Surrogate-model predictions

crystal & functional & remark & work of separation [J/m²] \\
\hline
B-terminated YB2(0001)–Sr(111) interface & surrogate r²SCAN+rVV10 & this method has passed no lab check, and failed one on pairs that react & 3.23 \\
Ti3AlC2(0001)/RuO2(101) junction & surrogate r²SCAN+rVV10 & - & 5.6 \\
P6/mmm HfB2(10-11) on P4/mbm Ta3B2(110) & surrogate r²SCAN+rVV10 & - & 5.1 \\
CuAu(101)/Ag(110) junction & surrogate r²SCAN+rVV10 & - & 2.2 \\
R-3 MgPdF6(0001) on Pnnm FeSe2(001) & surrogate r²SCAN+rVV10 & - & 1.48 \\
Ni3Sn4(100)/HfB2(10-11) junction & surrogate r²SCAN+rVV10 & - & 3.19 \\
NiAs(10-10)/GeAsSe(001) junction & surrogate r²SCAN+rVV10 & this method failed a lab check: work of separation & 0.29 \\
Cu3NbSe4(110)/TmOI(001) junction & surrogate r²SCAN+rVV10 & - & 0.32 \\
Co2MnSn(100)/ZrSi2(010) junction & surrogate r²SCAN+rVV10 & - & 4.4 \\
Co2FeAl(110)/TaAs(001) junction & surrogate r²SCAN+rVV10 & - & 4.6 \\
P63/mmc Hf2S(0001) on P-3m1 CaMg2N2(0001) & surrogate r²SCAN+rVV10 & this method failed a lab check: work of separation & 2.16 \\
Nb4AlC3(0001)/YFeO3(110) junction & surrogate r²SCAN+rVV10 & this method failed a lab check: work of separation & 3.01 \\
Im-3m Mo(111) on P63/mmc Cd(0001) & surrogate r²SCAN+rVV10 & - & 2.41 \\
Ba2CaWO6(110)/MgGeP2(001) junction & surrogate r²SCAN+rVV10 & - & 1.44 \\
Au(100)/PdHg(101) junction & surrogate r²SCAN+rVV10 & - & 2.32 \\
P21/m TiS3(001) on R-3m RbLuO2(10-14) & surrogate r²SCAN+rVV10 & - & 0.5 \\
TiIr3(110)/MgGeP2(100) junction & surrogate r²SCAN+rVV10 & this method failed a lab check: work of separation & 3.47 \\
Na2Te(111)/Sn2S3(001) junction & surrogate r²SCAN+rVV10 & - & 0.3 \\
PtSn2(111)/SnSe(100) [Pnma] junction & surrogate r²SCAN+rVV10 & this method failed a lab check: work of separation & 0.56 \\
Ca(100)/Ru2B3(10-12) junction & surrogate r²SCAN+rVV10 & - & 2.68 \\
NdZn(110)/TiO2(112) [I41/amd] junction & surrogate r²SCAN+rVV10 & this method failed a lab check: work of separation & 1.78 \\
NbAs(101)/AuSn(10-10) junction & surrogate r²SCAN+rVV10 & - & 1.83 \\
Pt(111) on B-ended Mo2B(001) (CuAl2 structure) & surrogate r²SCAN+rVV10 & this method has passed no lab check, and failed one on pairs that react & 4.65 \\
LaCu2(0001)/Na2Se(111) junction & surrogate r²SCAN+rVV10 & this method failed a lab check: work of separation & 0.58 \\